Surrogate-model predictions

m-HfO2, Nb_Hf-Ti_Hf complex; estimated HSE06; binding energy of the complex formed via Nb_Hf(+1) + Ti_Hf(0) → Nb_Hf–Ti_Hf(+1) 0.08 eV